Surrogate-model predictions

formula; theory; remark; work of separation [J/m^2]
GaN(10−10)–CoAl(110) interface; ML-r²SCAN+rVV10; this method failed its lab check; 2.22
PdTe(10-10) with a SrGa4(101) overlayer; ML-r²SCAN+rVV10; -; 1.12
RuP2(010) with a Ba2OTe(001) overlayer; ML-r²SCAN+rVV10; -; 0.56
CuAu(101) on CaWO4(001) (scheelite structure); ML-r²SCAN+rVV10; this method failed a lab check: a work of adhesion's change between two substrates; 0.43
Al-terminated Nb2AlC(0001)–Ni(001) interface; ML-r²SCAN+rVV10; this method has passed no lab check, and failed one on pairs that react; 4.67
Rh(100) with a Cu3Ge(001) overlayer; ML-r²SCAN+rVV10; -; 4.15
CoSi2(111) with a NbP(103) overlayer; ML-r²SCAN+rVV10; -; 2.26
Sb(01-15) with a CuMnAs(100) overlayer; ML-r²SCAN+rVV10; -; 1.21